YMgB₁₄(013) (space group Imma); ML-DFT-r2SCAN; work function 4.34 eV
junction between SrSnO₃ and Ba₀.₅Pb₀.₅SnO₃, (001) orientation, at the in-plane lattice constant of SrHf₀.₂₅Zr₀.₇₅O₃; an ML model of a dielectric-dependent hybrid + spin-orbit coupling (remark: this method failed a lab check); hole barrier from the first layer into the second -0.54 eV
a-AlHfLaOx (Al:Hf:La = 75:20:5); ML-r²SCAN+rVV10 (remark: a learned potential made the glass); density 4.94 g/cm³
MgGeAsN (space group Cc); ML-G0W0 with spin-orbit coupling; estimated band gap 2.21 eV